Surrogate-model predictions

{"compound": "CsCl-type TmTl(110) deposited on CrB-type NiB(111)", "method": "estimated r2SCAN+rVV10", "work of separation W_sep [J/m2]": 2.83}